Rough figures, taken from calculations and perturbed at random

We ran approximate HSE06 on the 1NN complex of a single H interstitial with one F atom in place of a host O atom in monoclinic HfO2 and found that its charge-conserving binding energy for F_O(+1) + H_i(-1) → F_O–H_i(0) is 0.22 eV.
We ran approximate HSE06 on P on Si's site next to P on Si's site in beta-Si3N4 and found that its energy lowering upon pairing, P_Si(+1) + P_Si(+1) → P_Si–P_Si(+2) is -0.54 eV.
We ran approximate HSE06 on a vacancy of Hf next to interstitial H in hafnon, HfSiO4 (remark: the host may rearrange around v_Hf–H_i(+1)) and found that its binding energy (positive if they attract) (v_Hf(0) + H_i(+1) → v_Hf–H_i(+1)) is 1.83 eV.
When the first-neighbour pair formed by S substituting for P and Si on the In sublattice in zinc-blende InP is calculated with approximate HSE06, the energy gain upon S_P(+1) + Si_In(+1) + e⁻ → S_P–Si_In(+1) is -0.52 eV.
We ran approximate HSE06 on one Cl atom in place of a host O atom with the Be-on-Ga substitution as its nearest neighbour in beta-Ga2O3 [C2/m] and found that its fixed-charge binding energy for Be_Ga(+1) + Cl_O(+1) → Be_Ga–Cl_O(+2) is 0.63 eV.
We ran approximate HSE06 on the Ga_Hf-Ta_Hf complex in Hf0.5Zr0.5O2 in hafnia's polar orthorhombic form, with Hf and Zr in alternate (001) planes and found that its energy lowering upon pairing, Ga_Hf(-1) + Ta_Hf(-1) → Ga_Hf–Ta_Hf(-2) is 0.16 eV.
When B on Si's site next to Mg on Si's site in α-quartz SiO2 is calculated with approximate HSE06 (remark: the host may rearrange around Mg_Si(0)), the neutral binding energy is 2.88 eV.
When a hafnium atom occupying an aluminum site next to a vacancy on the nitrogen site in wurtzite AlN is calculated with approximate HSE06, the binding energy (positive if they attract) (Hf_Al(0) + v_N(-2) → Hf_Al–v_N(-2)) is 3.53 eV.
We ran approximate HSE06 on a complex of N in place of one Se atom and P on the Se site in 2H-WSe2 (remark: N_Se–P_Se(-2) has its parts in two layers) and found that its binding energy (positive if they attract) (N_Se(-1) + P_Se(-1) → N_Se–P_Se(-2)) is -0.11 eV.
When a single Sc atom replacing Zr in the first coordination shell of Mg at a site normally held by Zr in monoclinic ZrO2 is calculated with approximate HSE06, the Fermi-level-dependent binding energy at the conduction band's bottom is -0.34 eV.
When a nearest-neighbor pair of Ca substituting for Al and C at an Al site in alpha-Al2O3 [R-3c] is calculated with approximate HSE06 (remark: the host may rearrange around C_Al(-2)), the pair binding energy at total charge -3 is 0.08 eV.
When Mg on the Si site next to substitutional Sc on the Si sublattice in 4H-SiC [P63mc] is calculated with approximate HSE06, the binding energy (positive if they attract) (Fermi level at the conduction band's bottom) is -0.92 eV.
We ran approximate HSE06 on H at an interstitial site and Sc substituting for Mg on neighbouring sites in MgO [Fm-3m] and found that its binding energy with pair and constituents neutral is 3.38 eV.
When the P_N substitutional defect in the first coordination shell of substitutional As on the N site in wurtzite GaN is calculated with approximate HSE06, the association energy for As_N(+1) + P_N(0) → As_N–P_N(+1) is 1.1 eV.
When a complex of a vacant O site and a V_Si vacancy in sinoite (Si2N2O) is calculated with approximate HSE06 (remark: v_Si can rearrange into a lower defect), the binding energy with pair and constituents neutral is 2.34 eV.
We ran approximate HSE06 on the Ge_Si-F_i pair in c-Si and found that its binding energy in the neutral charge state is -0.19 eV.
We ran approximate HSE06 on substitutional Cl on the Se site and a single N atom replacing Se side by side in zinc-blende ZnSe and found that its complex binding energy, Cl_Se(+1) + N_Se(-1) → Cl_Se–N_Se(0) is 0.61 eV.
We ran approximate HSE06 on the first-neighbour pair formed by O on the As sublattice and O substituting for As in zinc-blende AlAs [F-43m] (remark: the host may rearrange around O_As–O_As(-2)) and found that its binding energy of the pair in charge state -2 is 0.23 eV.
When C on N's site next to Si on B's site in BN [F-43m] is calculated with approximate HSE06, the binding energy (positive if they attract) (C_N(-1) + Si_B(+1) → C_N–Si_B(0)) is 1.24 eV.
We ran approximate HSE06 on substitutional Si on the Ge site next to As substituting for Ge in alpha-Ge and found that its binding energy (positive if they attract) (between neutral defects) is -0.29 eV.
We ran approximate HSE06 on substitutional Si on the Y site with one H atom in an interstitial position as its nearest neighbour in bixbyite Y2O3 and found that its pair binding energy (Si_Y(+1) + H_i(-1) → Si_Y–H_i(0)) is 0.15 eV.